ML estimates for possibly hypothetical materials.

## VZn$_{3}$/6H-SiC(000$\bar{1}$)
ML-r2SCAN results
interface energy: 1.6 J/m²